trigonal CoAs$_2$O$_6$ in P$\bar{3}$1m, #162
functional: ML-r²SCAN+U and HSE06
linear birefringence: 0.147